Output of a DFT surrogate for possibly hypothetical materials:

crystal & symmetry & case & functional & offset of occupied surface levels above the VB edge [eV] \\
\hline
hexagonal cesium dithionate (Cs2S2O6) & #186 & (10-10) surface & ML-r²SCAN & 0.198 \\
HoOF & R-3m & (10-11) surface & ML-r²SCAN & 0.231 \\
Cs3Rh2Cl9 & P63/mmc & (11-22) surface & ML-r2SCAN+rVV10 & 0.308 \\
BaFe2(P2O7)2 & P-1 & (011) surface & ML-r2SCAN+U & 1.06 \\